monoclinic Ra4Ba2Zr5TiO18 [C2/m] was studied in ML-DFT-r2SCAN, where its static dielectric constant ε0 equals 104. Within ML-r2SCAN+U and HSE06, Cr5HO2F12 [P1] is found to have a static dielectric constant ε0 of 6.25. cubic CsBr [Fm-3m] was studied in ML-r2SCAN0, where its static dielectric constant ε0 equals 4.98. Within ML-DFT-HSE06, monoclinic La2CdZnTi2O9 [P21/c] is found to have a static dielectric constant ε0 of 51.9. tetragonal Ti3Ni4As4 [I-42m] was studied in ML-r2SCAN and HSE06, where its static dielectric constant ε0 equals 21.3. Within ML-DFT-r2SCAN, monoclinic Ca2Gd2O2Se3 [C2/m] is found to have a static dielectric constant ε0 of 15.1. Within ML-r2SCAN+U and HSE06, CaScInP2O9 [P-1] is found to have a static dielectric constant ε0 of 11.7. Within ML-DFT-r2SCAN, SrAg14Pt7F44 [Fddd] is found to have a static dielectric constant ε0 of 7.2.